Estimated by a model fitted to DFT

estimated r²SCAN+rVV10 gives a Cu(110)/PtAs2(100) stack (remark: this method failed a lab check: work of separation) a work of separation per unit area of 2.27 J/m2. estimated r²SCAN+rVV10 predicts that Co(0001) on a CeO2(110) substrate (remark: this method failed a lab check: a work of adhesion's change between two substrates) has an interface separation energy of 1.61 J/m2.